Calculated results with some random noise added

approximate HSE06 hybrid DFT run on 2H-AlN, C_N-Zn_Al associate finished: pair binding energy (EF at midgap, energy released on pairing) = -0.64 eV
approximate HSE06 hybrid DFT run on bixbyite In2O3 (space group Ia-3, No. 206), Si_In-Ti_In associate finished: pair binding energy ((Si_In-Ti_In)[3+] formed from Si_In[1+] + Ti_In[1+] + h⁺, energy released on pairing) = 0.39 eV
approximate HSE06 hybrid DFT run on zircon-type HfSiO4, F_O-Vac_Hf associate finished: transition level ε(1−/3−) measured from the VBM = 2.05 eV
approximate HSE06 hybrid DFT run on zinc-blende GaAs (space group F-43m), S on As's site next to a vacancy of Ga finished: transition level ε(1−/2−) measured from the VBM = 0.35 eV
approximate HSE06 hybrid DFT run on ordered crystalline InGaZnO4 (space group P2/m, No. 10), interstitial Fe diffusion, 3+ charge state, unpaired electrons: 5 finished: migration barrier Em in the [0 1 0] direction = 1.21 eV
approximate HSE06 hybrid DFT run on wurtzite GaN (space group P6_3mc, No. 186), Ge_Ga-Vac_N associate finished: pair binding energy (EF at the CBM, energy released on pairing) = 1.1 eV
approximate HSE06 hybrid DFT run on α-SnO (space group P4/nmm), K on Sn's site next to a vacancy of O finished: pair binding energy (neutral pair from neutral constituents, energy released on pairing) = 0.84 eV
approximate HSE06 hybrid DFT run on α-quartz GeO2 (space group P3_121, No. 152), Al_Ge-H_i associate finished: pair binding energy ((Al_Ge-H_i)[0] formed from Al_Ge[1−] + H_i[1+], energy released on pairing) = 1.17 eV
approximate HSE06 hybrid DFT run on corundum (Al2O3), C_O-Vac_O associate finished: transition level ε(1+/0) measured from the VBM = 4.29 eV
approximate HSE06 hybrid DFT run on 4H-SiC, B_C-O_C associate finished: transition level ε(0/1−) measured down from the CBM = 0.91 eV
approximate HSE06 hybrid DFT run on ferroelectric orthorhombic HfO2, Vac_O-H_i associate (remark: the atom fills the vacancy) finished: transition level ε(1+/1−) measured from the VBM = 4.4 eV
approximate HSE06 hybrid DFT run on HfZrO4 (space group Pc), C on O's site next to Ga on Hf's site, an ordered alloy (remark: the host may rearrange around C_O(+4)) finished: pair binding energy ((C_O-Ga_Hf)[3+] formed from C_O[4+] + Ga_Hf[1−], energy released on pairing) = 2.98 eV
approximate HSE06 hybrid DFT run on wurtzite ZnO (space group P6_3mc, No. 186), Vac_Zn-H_i associate finished: pair binding energy (EF at the CBM, energy released on pairing) = 2.52 eV
approximate HSE06 hybrid DFT run on alpha-Ge, S_Ge-Sb_Ge associate (remark: at or just beyond a band edge in HSE06) finished: transition level ε(1+/1−) measured from the VBM = 0.54 eV
approximate HSE06 hybrid DFT run on cubic GaP, Si_Ga-Zn_Ga associate finished: pair binding energy (neutral pair from neutral constituents, energy released on pairing) = 2.58 eV
approximate HSE06 hybrid DFT run on Sc2O3 (space group Ia-3), Al migration by the vacancy mechanism, bixbyite, on Sc's site, paired with a vacancy of Sc, charge -3 finished: three-dimensional migration energy = 1.99 eV
approximate HSE06 hybrid DFT run on cubic Y2O3, Hf_Y-N_O associate finished: pair binding energy ((Hf_Y-N_O)[1+] formed from Hf_Y[1+] + N_O[0], energy released on pairing) = 0.29 eV
approximate HSE06 hybrid DFT run on tetragonal SrTiO3 (space group I4/mcm), Fe on Ti's site next to a vacancy of O (remark: sensitive to the host's soft mode; the perfect host can distort, which the reference lacks) finished: pair binding energy ((Fe_Ti-Vac_O)[2+] formed from Fe_Ti[0] + Vac_O[2+], energy released on pairing) = 0.69 eV
approximate HSE06 hybrid DFT run on diamond cubic Si (space group Fd-3m, No. 227), Ge_Si-Pt_Si associate finished: transition level ε(1+/0) measured from the VBM = -0.05 eV
approximate HSE06 hybrid DFT run on periclase (MgO), Vac_Mg-Vac_O associate finished: pair binding energy ((Vac_Mg-Vac_O)[0] formed from Vac_Mg[2−] + Vac_O[2+], energy released on pairing) = 2.64 eV
approximate HSE06 hybrid DFT run on zinc-blende InP, Mg_In-P_In associate finished: pair binding energy (neutral pair from neutral constituents, energy released on pairing) = 1.53 eV
approximate r2SCAN meta-GGA run on β-Ga2O3 (space group C2/m, No. 12), interstitial S diffusion, neutral charge state finished: migration barrier Em in the [0 1 0] direction = 0.5 eV
approximate r2SCAN meta-GGA run on zinc-blende BN (space group F-43m, No. 216), interstitial Be diffusion, 2+ charge state finished: three-dimensional migration energy = 1.63 eV
approximate r2SCAN meta-GGA run on orthorhombic Si2N2O (space group Cmc2_1, No. 36), interstitial P diffusion, 1+ charge state finished: migration barrier Em in the [0 0 1] direction = 1.04 eV